Output of a DFT surrogate for materials that may not exist:

When Hf4Zr5In2C2N4 [R-3] is calculated with ML-r²SCAN, the T_D is 463 K.
We ran ML-r²SCAN on NbCoRhNa [Pmmm, No. 47] and found that its T_D is 333 K.
We ran ML-r²SCAN on CuIr2SiBi [P4/nmm, No. 129] and found that its T_D is 245 K.
We ran ML-r2SCAN+rVV10 on TmLuO2(O2) [P-1, No. 2] and found that its T_D is 403 K.
We ran ML-r²SCAN on Zn3CdS4 [P-43m] and found that its T_D is 313 K.
We ran ML-r²SCAN on Ta4VMn5 [Cc, No. 9] and found that its T_D is 399 K.
When CaPt2Ga2 [P4/nmm, No. 129] is calculated with ML-r²SCAN, the T_D is 217 K.
We ran ML-r²SCAN on CaSc2Ga3 [P4/mmm, No. 123] and found that its T_D is 325 K.
When LaCr2Fe4Ge5 [Pbam, No. 55] is calculated with ML-r²SCAN, the T_D is 405 K.
We ran ML-r²SCAN on Sr2NiAl3Ga4 [P-4m2, No. 115] and found that its T_D is 310 K.
When Mn3MgAl4 [P4/mmm, No. 123] is calculated with ML-r²SCAN, the T_D is 536 K.
When AlGeSbO6 [P42nm, No. 102] is calculated with ML-r2SCAN+U, the T_D is 749 K.
We ran ML-r²SCAN on CaMg15 [P-6m2, No. 187] and found that its T_D is 380 K.
When HfNbZn4 [F-43m, No. 216] is calculated with ML-r²SCAN, the T_D is 385 K.
When SrCaSiO4 [P21/m, No. 11] is calculated with ML-r²SCAN, the T_D is 401 K.
We ran ML-r2SCAN+rVV10 on C7H7ZnNO6 [C2/c] and found that its T_D is 413 K.